Machine-learning estimates, not calculations

ML-estimated r2SCAN+rVV10 predicts that WC(10-10) with a Ti2N(111) overlayer has a work of separation W_sep of 5.14 J/m2.
ML-estimated r2SCAN+rVV10 gives AlN(11-20) with a LaCd(111) overlayer (remark: this method failed a lab check: work of separation) a work of separation W_sep of 1.57 J/m2.
ML-estimated r2SCAN+rVV10 gives Ag2GeS3(100) with a CaCN2(11-20) overlayer a work of separation W_sep of 0.5 J/m2.
ML-estimated r2SCAN+rVV10 gives YMg(110) with a body-centered cubic W(111) overlayer a work of separation W_sep of 3.25 J/m2.